Estimated by a model fitted to DFT

We ran surrogate r²SCAN+rVV10 on Tl(0001) on Li2O(110) (antifluorite structure) (remark: this method failed a lab check: a work of adhesion's change between two substrates) and found that its ideal work of separation (W_sep) is 0.5 J/m^2.
When chalcopyrite CaGeN₂(110) deposited on orthorhombic Ca₂Si(001) is calculated with surrogate r²SCAN+rVV10, the separation work is 1.4 J/m^2.
When TiAl(101) deposited on MoN-terminated MoN(112̄0) (δ-MoN structure) is calculated with surrogate r²SCAN+rVV10 (remark: this method has passed no lab check, and failed one on pairs that react), the ideal work of separation (W_sep) is 4.2 J/m^2.
We ran surrogate r²SCAN+rVV10 on cubic LaSb(100) deposited on chalcopyrite MgGeP₂(110) (remark: this method failed a lab check: work of separation) and found that its separation work is 0.9 J/m^2.
When rutile RuO₂(110) deposited on cubic PbS(110) is calculated with surrogate r²SCAN+rVV10 (remark: this method failed a lab check: work of separation), the separation work is 0.9 J/m^2.
When tetragonal V₈N(100) deposited on trigonal Ta₂C(011̄1) is calculated with surrogate r²SCAN+rVV10, the separation work is 5 J/m^2.
We ran surrogate r²SCAN+rVV10 on cubic Yb(110) deposited on tetragonal Ir₃Si(101) and found that its separation work is 2.9 J/m^2.
When CsCl-type TmTl(111) deposited on orthorhombic OsP₂(010) is calculated with surrogate r²SCAN+rVV10 (remark: this method failed a lab check: work of separation), the separation work is 2.6 J/m^2.
When tetragonal BaTiO₃(100) deposited on orthorhombic CoAsS(010) is calculated with surrogate r²SCAN+rVV10, the separation work is 0.8 J/m^2.
When Ca(001) deposited on MoSi₂(101) (molybdenum disilicide structure) is calculated with surrogate r²SCAN+rVV10 (remark: this method has passed no lab check, and failed one on pairs that react), the ideal work of separation (W_sep) is 2.2 J/m^2.
When fluorite-type PtIn₂(111) deposited on hexagonal InGaO₃(101̄0) is calculated with surrogate r²SCAN+rVV10 (remark: this method failed a lab check: work of separation), the separation work is 1.1 J/m^2.
We ran surrogate r²SCAN+rVV10 on Pnma TiSi(001) on Cmc21 K2S3(100) (remark: this method failed a lab check: work of separation) and found that its separation work is 1.3 J/m^2.
When monoclinic Bi₂O₃(010) deposited on cubic SrO(100) is calculated with surrogate r²SCAN+rVV10, the separation work is 0.4 J/m^2.
We ran surrogate r²SCAN+rVV10 on B2 TbMg(110) deposited on cubic Fe(110) and found that its separation work is 3 J/m^2.
We ran surrogate r²SCAN+rVV10 on P63/mmc NbSe2(0001) on Pmmn Cu3Al(100) and found that its separation work is 1.3 J/m^2.
We ran surrogate r²SCAN+rVV10 on face-centered cubic Ni(100) deposited on chalcopyrite CuBS₂(101) (remark: this method failed a lab check: work of separation) and found that its separation work is 2.7 J/m^2.
When hexagonal YGa₂(101̄1) deposited on tetragonal BAsO₄(100) is calculated with surrogate r²SCAN+rVV10 (remark: this method failed a lab check: work of separation), the separation work is 1.3 J/m^2.
We ran surrogate r²SCAN+rVV10 on cubic ScPt(110) deposited on cubic Cu₃Au(110) and found that its separation work is 2.9 J/m^2.
We ran surrogate r²SCAN+rVV10 on monoclinic TaTe₂(201̄) deposited on palmierite-type Ba₃P₂O₈(0001) (remark: this method failed a lab check: work of separation) and found that its separation work is 0.3 J/m^2.
We ran surrogate r²SCAN+rVV10 on P-6m2 NbN(10-10) on P-4m2 AlGaAs2(100) [zincblende (110)] (remark: this method failed a lab check: work of separation) and found that its separation work is 1.1 J/m^2.
We ran surrogate r²SCAN+rVV10 on chalcopyrite-type CuPN₂(110) deposited on rhombohedral LaCuO₂(011̄2) and found that its separation work is 1.5 J/m^2.
We ran surrogate r²SCAN+rVV10 on cubic ZrRu(110) deposited on orthorhombic BaCl₂(001) (remark: this method failed a lab check: work of separation) and found that its separation work is 0.9 J/m^2.
When Im-3m Cr(100) on I4/mcm SrS2(112) is calculated with surrogate r²SCAN+rVV10 (remark: this method failed a lab check: work of separation), the separation work is 2.6 J/m^2.
We ran surrogate r²SCAN+rVV10 on tetragonal HfO₂(001) deposited on orthorhombic K₂PtS₂(001) and found that its separation work is 0.5 J/m^2.
When Immm Nb3B4(001) on P63/mmc Ru(10-10) is calculated with surrogate r²SCAN+rVV10, the separation work is 5.3 J/m^2.
We ran surrogate r²SCAN+rVV10 on Pt(001) deposited on Ta₂Si(101) (CuAl2 structure) (remark: this method has passed no lab check, and failed one on pairs that react) and found that its ideal work of separation (W_sep) is 5.3 J/m^2.
When cubic YN(100) deposited on trirutile ZnSb₂O₆(100) is calculated with surrogate r²SCAN+rVV10, the separation work is 1.7 J/m^2.
When hexagonal YB₂(101̄1) deposited on CsCl-type PrHg(111) is calculated with surrogate r²SCAN+rVV10, the separation work is 2 J/m^2.
We ran surrogate r²SCAN+rVV10 on cubic Nb₃Ge(110) deposited on fcc Au(111) and found that its separation work is 3.8 J/m^2.
We ran surrogate r²SCAN+rVV10 on D03 LaMg₃(100) deposited on tetragonal MoSi₂(110) and found that its separation work is 2.3 J/m^2.
When cubic ScPt₃(100) deposited on orthorhombic PtGe₂(110) is calculated with surrogate r²SCAN+rVV10, the separation work is 3.2 J/m^2.
When Fm-3m ZrB12(110) on Fm-3m Cu(110) is calculated with surrogate r²SCAN+rVV10, the separation work is 4 J/m^2.